Machine-learning estimates, not calculations

| crystal | functional | remark | work of separation [J/m²] |
|---|---|---|---|
| Ga(100)/TiRe(100) | estimated r²SCAN+rVV10 | - | 4.2 |
| NdS(100)/Nb5Se4(110) | estimated r²SCAN+rVV10 | - | 1.02 |
| P21212 Pd7Se4(100) on R-3c Ga2O3(01-12) | estimated r²SCAN+rVV10 | this method failed a lab check: work of separation | 1.16 |
| Sr3SnO(110)/Au(111) | estimated r²SCAN+rVV10 | - | 1.4 |
| ThTe(110)/TiAl3(112) | estimated r²SCAN+rVV10 | - | 1.98 |
| PdAs2(110)/Ba3SiO5(112) | estimated r²SCAN+rVV10 | this method failed a lab check: work of separation | 0.57 |
| B6O(0001)/MgH2(101) | estimated r²SCAN+rVV10 | - | 3.18 |
| Pt3Ge2(100)/Zn(0001) | estimated r²SCAN+rVV10 | - | 2.68 |
| P21/m Pt6Si5(001) on P63/mmc AuSn(10-10) | estimated r²SCAN+rVV10 | - | 1.84 |
| P6/mmm LaGa2(0001) on Fd-3m LaRu2(111) | estimated r²SCAN+rVV10 | - | 2.89 |
| Co(0001) bonded to PtCoO2(11−20) | estimated r²SCAN+rVV10 | this method has passed no lab check, and failed one on pairs that react | 3.13 |
| Ra(110)/V5Si3(110) | estimated r²SCAN+rVV10 | - | 1.81 |
| P-3m1 Ta2C(10-10) on Fm-3m Cu(100) | estimated r²SCAN+rVV10 | - | 4.3 |
| Fm-3m Pb(111) on Fd-3m TiW(100) [bcc (100)] | estimated r²SCAN+rVV10 | - | 2.49 |
| Ti3AlC(100)/CuNbO3(110) | estimated r²SCAN+rVV10 | this method failed a lab check: work of separation | 2.63 |
| Nb(110)/BaO(100) | estimated r²SCAN+rVV10 | this method failed a lab check: work of separation | 1.38 |
| SrNbO3(010)/YPt3(110) | estimated r²SCAN+rVV10 | - | 3.29 |
| TaO2(100)/BaBr2(001) | estimated r²SCAN+rVV10 | this method failed a lab check: work of separation | 0.59 |
| Cu3Al(021)/Hf2Ge(211) | estimated r²SCAN+rVV10 | - | 3.27 |
| BaBr2(001)/Ag2BaGeS4(110) | estimated r²SCAN+rVV10 | - | 0.53 |
| FePd(101)/Na2Se(110) | estimated r²SCAN+rVV10 | this method failed a lab check: work of separation | 1.03 |
| CeO2(111)/Li3N(10-10) | estimated r²SCAN+rVV10 | - | 0.94 |
| P-6m2 WN(0001) on P-3m1 HfS2(0001) | estimated r²SCAN+rVV10 | this method failed a lab check: work of separation | 1.54 |
| Ru(10-10)/TaP(101) | estimated r²SCAN+rVV10 | - | 4.58 |